All results below come from a machine-learned surrogate that estimates what the named method would give; none is a calculation or measurement. Some random noise has been added.

Using estimated HSE06, we find that the pair binding strength (energy by which the neutral pair lies below its separate neutral constituents) for a single Zn atom replacing Si in the first coordination shell of one Sr atom in place of a host Si atom in SiGe (F-43m) is about 1.10 eV.
The estimated HSE06 data give the binding energy for the Y_Ge substitutional defect immediately neighbouring Se substituting for Ge in SiGe, ordered as zinc blende (the real alloy is random) (remark: all defects neutral) as about 1.61 eV.
Question: For the Pd_Si substitutional defect as a nearest neighbour of Sb substituting for Si in SiGe, what is the pair binding strength (energy by which the neutral pair lies below its separate neutral constituents) in estimated HSE06? Answer: about 1.2 eV.
For the defect-pair binding energy of a substitutional Co atom next to Se on the Si sublattice in silicon (remark: all defects neutral), estimated HSE06 yields 2.03 eV.
For the complex formed when a single Nb interstitial joins a monovacancy with three Bi substituted in its first shell in Si (remark: all defects neutral), we find the estimated HSE06 binding energy of the added interstitial to be about 1.59 eV.
System: Br occupying one Ge site paired with the Ta-on-Ge substitution at nearest-neighbour distance in SiGe, ordered as zinc blende (the real alloy is random); functional: estimated HSE06; neutral-pair binding energy: 1.3 eV.
Q: What is the estimated HSE06 defect-pair binding energy for Ge (Fd-3m) containing O occupying one Ge site and Bi substituting for Ge as nearest neighbours (remark: all defects neutral)? A: 1.4 eV.
For the nearest-neighbour configuration of C occupying one Ge site and a single Cd atom replacing Ge in SiGe, ordered as zinc blende (the real alloy is random), the pair binding strength (energy by which the neutral pair lies below its separate neutral constituents) expected from estimated HSE06 is 0.3 eV.
Based on estimated HSE06, the sequential binding energy (energy with which the preformed neutral cluster holds one further neutral interstitial) for an interstitial Cu atom added to the vacancy-centred B2V cluster in silicon is estimated at 3.06 eV.
Here the trap binding energy (last interstitial only, all species neutral, positive if trapped) for the Hf interstitial held at a vacancy with four Se on neighbouring lattice sites in silicon is given by estimated HSE06 as 1.3 eV.
For a system consisting of a complex of an extra Ta atom between lattice sites and Cl occupying one Ge site at nearest-neighbour separation in germanium, the estimated HSE06 pair dissociation energy (energy needed to split the neutral pair into isolated neutral defects) is 2.4 eV.
For the first-neighbour pair formed by the Zr interstitial and Li substituting for Si in SiGe, ordered as zinc blende (the real alloy is random), we find the estimated HSE06 binding energy (drop in energy from two distant neutral defects to one neutral pair) to be about 2.92 eV.
Estimated HSE06 | a single Nb atom replacing Ge adjacent to Se at a site normally held by Ge in SiGe, ordered as zinc blende (the real alloy is random) | binding energy (cost of moving the two defects far apart, all species neutral) | 0.53 eV
The estimated HSE06 prediction for the pair dissociation energy (energy needed to split the neutral pair into isolated neutral defects) of the first-neighbour pair formed by the Re-on-Ge substitution and Br substituting for Si in SiGe, ordered as zinc blende (the real alloy is random) is 1.6 eV.
We report the estimated HSE06 binding energy (energy released when two neutral defects form a neutral pair) for the nearest-neighbour pair of a substitutional In atom and one Cu atom in an interstitial position in Si (Fd-3m) as 1.7 eV.
